Estimates, from a fitted model

# ML-estimated bandgap [eV]; ML-estimated thermal conductivity [W/(m K)]
Ba0.9Co0.1O2 = 1.86 1.5
In3TlS6 = 2.04 0.9
CsGaFe2O5 = 2.26 3.8
AgGeLa3Se7 = 1.98 0.74
Sn2SbS0.3Te1.7I3 = 1.23 0.39
KZnBO3 = 4.12 2.6
Li12MgP2N2O8F2 = 6.21 1.9
Si0.1Ge0.9O2 = 5.14 8